Provenance: each value below was estimated by a machine-learned model emulating the named method, and none was calculated or measured. Some random noise has been added.

The value we adopt for the ML-hybrid DFT (HSE06) pairing energy (neutral pair from neutral constituents, isolated defects minus complex) of a substitutional Ba dopant complexed with a Na interstitial in diamond-cubic Ge (Fd-3m) is 1.9 eV.
Evaluating the binding energy (positive if they attract) (between neutral defects) for the Bi–Al complex (Bi_Si–Al_Si) in diamond cubic silicon with ML-hybrid DFT (HSE06) gives about 1.3 eV.
If you need the association energy (positive means attraction) for neutral pair from neutral constituents for Ag(Si)-C(i) in silicon (Si), ML-hybrid DFT (HSE06) gives 1.5 eV.
For the association energy (positive means attraction) for neutral defects of the Co_{i}–Co_{Si} complex in zinc blende SiGe (alloy with ordered site occupancy), ML-hybrid DFT (HSE06) yields 1.8 eV.
Our ML-hybrid DFT (HSE06) estimate of the binding energy (positive if they attract) (between neutral defects) for the F<sub>i</sub>–Co<sub>i</sub> complex in Ge is about 0.86 eV.
This section concerns the defect in α-germanium made by adding an extra C atom between lattice sites to a single In4V defect (remark: all defects neutral), whose binding energy of the added interstitial in ML-hybrid DFT (HSE06) is 3.4 eV.
The ML-hybrid DFT (HSE06) result for the incremental binding energy (separate cluster and interstitial minus the combined complex, all neutral) of a single Hf interstitial trapped by a vacant site bordered by four C in substitutional positions in Si is 5.8 eV.
For the Ti_Si–In_Si pair in diamond cubic Si (Fd-3m), the binding energy (positive if they attract) (between neutral defects) expected from ML-hybrid DFT (HSE06) is 0.3 eV.
At the ML-hybrid DFT (HSE06) level, the binding energy E$_{b}$ for neutral pair from neutral constituents (energy cost of separating the pair) for the complex formed by a strontium-for-germanium substitution and a silver-for-silicon substitution (Sr$_{\mathrm{Ge}}$–Ag$_{\mathrm{Si}}$) in zinc-blende SiGe (F$\bar{4}$3m, #216, ordered arrangement of the alloy atoms) is about 1.98 eV.
[ML-hybrid DFT (HSE06)] The incremental interstitial binding energy for Zn at an interstitial site added to a complex of one vacancy and three P on adjoining lattice sites in Si (remark: all defects neutral) is about 4.9 eV.
System: an extra O atom between lattice sites trapped by a dopant-vacancy complex of composition N4V in diamond-cubic Ge (Fd3̄m); functional: ML-hybrid DFT (HSE06); capture energy (drop in energy on adding one neutral interstitial to the neutral cluster): about 1.82 eV.
Based on ML-hybrid DFT (HSE06), the total binding energy (fully separated minus clustered, neutral charge states throughout) for the Ge2BV cluster in Si is estimated at 1.60 eV.
The entry for Sr at the Ge position complexed with a S interstitial defect in zinc-blende Si$_{0.5}$Ge$_{0.5}$ (F-43m, ordered alloy structure) records the ML-hybrid DFT (HSE06) E$_b$ (positive = bound) for neutral defects as 1.9 eV.
The ML-hybrid DFT (HSE06) stepwise interstitial binding energy for diamond-cubic Ge (#227) containing interstitial Hf attached to the dopant-decorated vacancy Se2V (remark: all defects neutral) is 3.0 eV.
